A fitted model's guesses (not first-principles results).

Task: estimate the ML-r2SCANh result for CaTb4O7 in C2/c (remark: without LO-TO splitting).
Answer: top zone-centre optical mode 635 1/cm

Task: estimate the ML-r2SCAN+D3 result for amorphous Ge34Se40Te26 (remark: a learned potential made the glass).
Answer: energy of formation (E_form) -0.1 eV atom⁻¹

Task: estimate the ML-r2SCAN result for Ag3PSb2S6 in P-1.
Answer: modulus of rigidity 11 GPa

Q: What does ML-r2SCAN give for La2Cu2O2PoGe in P4mm (remark: without LO-TO splitting)?
A: The top zone-centre optical mode is 417 1/cm.

Q: What does ML-r2SCAN give for Y3Fe2Sn4 in P63mc?
A: The free-carrier plasma frequency is 1.6 eV.

Q: What does ML-r2SCAN give for Mg2Al6CdS12 in Ama2?
A: The effective mass of a hole (m*_h) is 4 mₑ.

Task: estimate the ML-r2SCAN with HSE06's shift result for amorphous Te74Sr26 oxide (remark: a learned potential made the glass; this method failed a lab check).
Answer: predicted Tauc optical gap 3.8 eV

Task: estimate the ML-HSE06 result for a (010) slab of NaMgGaN2 in P21/c (from the bulk band edges).
Answer: ionisation energy 4.3 eV